A fitted model's guesses

ML-r²SCAN run on NaHgSAt (C2/c) finished: high-frequency dielectric constant ε_∞ (r2SCAN) = 4.90
ML-r2SCAN+rVV10 run on C6H16Br4Cu2N2 (P21/c) finished: estimated VBM–CBM gap = 2.67 eV
ML-r²SCAN run on amorphous SiO2/HfO2 gate stack with 75% Cs–25% Ag oxide dipole layer (remark: a learned potential made the glass; this method failed a lab check; the HfO2 is largely crystalline) finished: threshold-voltage change (ΔV_TH) = -2.022 V
ML-r²SCAN run on Ba3Ca2Nb4O15 (P-3m1) finished: incompressibility = 127 GPa
ML-r2SCAN+rVV10 run on NaLiSc2F6 (Pnma), (011) surface finished: surface energy per unit area = 0.64 J m-2
ML-r²SCAN run on Ho4Zr6Sc2Mn3Ru (Cmmm), neutral missing Ho atom (v_Ho), holmium-rich environment finished: formation enthalpy = 2.30 eV
ML-r2SCAN with HSE06 band edges run on HfSn–ZnO(0001) interface (remark: this method failed a lab check) finished: barrier height Φ_Bn = -0.78 eV
ML-r2SCAN+rVV10 with HSE06 band edges run on R-3m Bi(01-15) on F-43m CdSe(110) (remark: this method failed a lab check) finished: barrier height Φ_Bn = 0.09 eV
ML-r2SCAN+rVV10 with HSE06 band edges run on 1L α-In2Se3 (tetrahedral In down)/Rh(111) interface (remark: this method failed a lab check) finished: barrier height Φ_Bn = 0.47 eV
an ML model of the study of adsorption in HSE06 (starting from r2SCAN's structures) run on TiMn3(112) slab (I4/mmm) finished: ΔE_S* (HSE06) = -2.82 eV
ML-r2SCAN+rVV10 with HSE06 band edges run on CeO2(111)–Mo(110) interface finished: barrier height Φ_Bn = 0.69 eV
ML-r²SCAN run on TlGaO3(140) slab (Pnma) finished: E_vac − E_VBM = 6.85 eV
ML-r2SCAN+rVV10 run on C8H10SrN4O8 (Imma) finished: hole effective mass = 6.5 m0
ML-r2SCAN+rVV10 with HSE06 band edges run on TiSi(001) contact to CaTe(100) (remark: this method failed a lab check) finished: barrier height Φ_Bn = 0.84 eV
ML-r²SCAN run on Li4BeN2 (R-3m) finished: optical dielectric constant = 3.93
ML-r²SCAN run on Ga2Ni9Au2S10 (P3m1), neutral missing Ga atom (v_Ga), gallium-rich environment finished: formation enthalpy = 1.96 eV